Compound & Space group & Method & Maximum plasma frequency [eV] \\
\hline
tetragonal Zn$_7$GaFe$_3$Si & P4mm & ML-r²SCAN & 4.2 \\
monoclinic Sr$_6$CoPt$_2$ & P2$_1$/c & ML-r²SCAN & 1.8 \\
triclinic YTi$_7$CrN$_3$ & P1 & ML-r²SCAN & 2.1 \\
CaAuIn3 & P21/m & ML-r²SCAN & 5.3 \\
Ce3Ni4Sn2 & C2/m & ML-r²SCAN & 2.0 \\
hexagonal ScAuGe & P$\bar{6}$m2 & ML-r²SCAN & 1.4 \\
YRhCdZn & Pmmm & ML-r²SCAN & 5.5 \\
monoclinic Rh$_5$Ge$_2$Sb$_2$ & C2/m & ML-r²SCAN & 4.3 \\
orthorhombic ScRuSn & Cmcm & ML-r²SCAN & 4.4 \\
tetragonal La$_2$Co$_3$RuAs$_4$ & P$\bar{4}$m2 & ML-r²SCAN & 3.4 \\
orthorhombic WNiTi & Imm2 & ML-r²SCAN & 5.0 \\
Pd4Zn3In2 & C2/m & ML-r²SCAN & 7.8 \\
tetragonal PdIn$_4$Ga & I4/mcm & ML-r²SCAN & 5.7 \\
tetragonal Y$_5$Pd$_2$Au & I4/mcm & ML-r²SCAN & 2.2 \\
orthorhombic NbV$_2$W$_3$Ir$_6$ & Cmmm & ML-r²SCAN & 6.4 \\
hexagonal BaCaGa$_2$Si$_2$ & P6$_3$/mmc & ML-r²SCAN & 3.9 \\